Formula; Symmetry; Case; Functional; Remark; Result
Ca₄AuSb₃; P3̄1m; -; ML-HSE; -; predicted E_gap 0.6 eV
CaZn₂Sb₂; P3̄m1; Co(Zn), in the growth environment that most promotes this defect; ML-r²SCAN+rVV10 with HSE06 band edges; further charges may be stable; defect formation energy E^f for a mid-gap Fermi level 0.6 eV
ordered NiGe₀.₈₇₅Si₀.₁₂₅; Pm; vacancy-mediated Ni self-diffusion, path: the easiest; ML-r²SCAN on a learned potential's paths; -; migration energy 1.5 eV
film of fcc Au(111) on hexagonal YCuO₂(112̄0), fit 3; -; -; ML-r²SCAN+rVV10 with HSE06 band edges; this method failed a lab check; electron barrier height 2.8 eV
Tl(0001) in contact with LiCl(001) (rock salt structure); -; -; ML-r²SCAN+rVV10 with HSE06 band edges; -; electron barrier height 3.3 eV
La₀.₅Y₀.₅Al₀.₅In₀.₅O₃–KSb₀.₅Ta₀.₅O₃ heterointerface grown on PbTiO₃(001); -; -; an ML model of a dielectric-dependent hybrid + spin-orbit coupling; this method failed a lab check; band offset VBM(first layer) − VBM(second layer) 0.3 eV
AlN; P6₃mc; (101̄0) surface plane; ML-RPBE; -; energy of hydrogen adsorption with the revised Perdew–Burke–Ernzerhof (RPBE) functional -0.1 eV
RbBaSr3MgAsTe4; P4/nmm; temperature: 300; ML-r²SCAN; -; mean κ_lat at 300 K with no phonon–isotope scattering (r2SCAN phonon BTE) 2.3 W/m-K
Fd-3m YPt2(111) on Pm-3m Sc3InN(111); -; -; ML-r²SCAN+rVV10; this method failed a lab check; work per unit area to separate the interface into two free surfaces 3.8 J m⁻²
amorphous Si72Sc25Ta3 oxynitride with 35% N; -; -; an ML model of a learned potential; -; density 3.1 g/cm^3
YBiO₄; P2/c; Hᵢ; ML-HSE; further charges may be stable; (0/+) level relative to the valence band maximum 2.2 eV
BaCu2O2; I41/amd; Dy on Cu's site; ML-r²SCAN with HSE06 band edges; "further charges may be stable; 4f levels left out"; (0/+) level relative to the valence band maximum 2.2 eV
NiRhSn₂; P3̄m1; -; ML-r²SCAN; -; shear modulus G 53 GPa
Zr₁₁H₁₀O₅; P2₁; -; ML-r²SCAN+rVV10; -; ΔH_f -1.5 eV per atom
amorphous Al₂O₃/LuNb interface; -; -; ML-r²SCAN; a learned potential made the glass; unrelaxed W_sep 3.6 J m⁻²
P42/mnm RuO2(110) on P63/mmc InSe(0001); -; -; ML-r²SCAN+rVV10 with HSE06 band edges; this method failed a lab check; electron barrier height 0.7 eV
CuPtS₂; P2₁; -; ML-HSE; -; predicted E_gap 0.4 eV
a-Ta-Ca-O (cation ratio Ta:Ca = 67:33); -; -; ML-r²SCAN; a learned potential made the glass; static relative permittivity ε_r 16
RaEuLu2Zr2F19; P21/c; -; ML-r²SCAN; -; valence-band hole effective mass 46 mₑ
amorphous As54S6Sb40; -; -; an ML model of a learned potential; -; density 5.4 g/cm^3
monolayer h-BN on NbN(100); -; -; ML-r²SCAN+rVV10 with HSE06 band edges; this method failed a lab check; electron barrier height 1.3 eV
La₃Sb₂S; P3̄m1; -; ML-r²SCAN; -; shear modulus G 36 GPa
CaO; P6₃/mmc; (101̄1) surface plane; ML-r²SCAN; -; valence band maximum below the vacuum level 3.7 eV
GaTe₂Bi; I4̄2d; -; ML-DFT-LDA; -; incompressibility 31 GPa
MgAs₂; I4₁22; Si(As); ML-HSE; further charges may be stable; (0/+) level relative to the valence band maximum 0.4 eV
In0.1875Al0.75Ga0.0625As/GaAs0.5625P0.4375 on GaAs(001); -; -; ML-HSE06 + spin-orbit coupling; this method failed a lab check; band offset CBM(second layer) − CBM(first layer) 0.1 eV
In₂CO; I4̄2d; (103) surface plane; ML-r²SCAN+rVV10; -; E_surf 1.3 J m⁻²
CuAl2AsS2; I-4m2; -; ML-HSE; -; ε_inf 6.2
NaTaB₃; R3̄m; -; ML-GGA-PBEsol; -; shear modulus G 54 GPa
NbNi₄Pd; F4̄3m; -; ML-r²SCAN; -; plasma energy ħω_p 3.1 eV
Ta2N3; Immm; neutral N vacancy, N-rich; ML-r²SCAN; -; E_form 2.8 eV
HfSn₂O₆; I4/mmm; -; ML-HSE; -; ε_inf 4.0